Neural-network predictions for possibly hypothetical materials (not first-principles results):

Compound, Space group, Method, Reflectance (650 nm) [%]
Ba4Mg3Ga3Si3Ag3, P4/mmm, ML-DFT (r2SCAN), 46.7